Properties predicted by machine learning for known or invented materials.

Within ML-r2SCAN+U, MgMnTeO6 in P-31c (at 300 K) is found to have a percent of heat-carrying phonon scattering due to four-phonon processes of 3.89.

SrZrCuGe3 in Fmmm was studied in ML-DFT-r2SCAN, where its αs (opaque sample) equals 49.2 %.

La5Pd2Au3 in Cmcm was studied in ML-DFT-r2SCAN, where its density equals 9.2 g/cm^3.

Sr2HfSe4 in Pbam was studied in ML-r2SCAN+rVV10, where its formation enthalpy with spin-orbit coupling equals -1.98 eV atom⁻¹.